Values estimated by a neural network for possibly hypothetical materials

With ML-r2SCAN+rVV10, we obtain for Sr<sub>3</sub>(ScO<sub>4</sub>)<sub>2</sub>·8H<sub>2</sub>O in C2/m an effective mass of a hole (m*<sub>h</sub>) of 8.1 m₀.